Surrogate-model predictions

{"compound": "tetragonal Sr3Ti2O7(001) deposited on cubic potassium chloride (100)", "method": "ML-predicted r2SCAN+rVV10", "work of interfacial separation [J/m2]": 0.34}
{"compound": "orthorhombic V3B4(112) deposited on tetragonal dititanium nitride (110)", "method": "ML-predicted r2SCAN+rVV10", "work of interfacial separation [J/m2]": 4.62}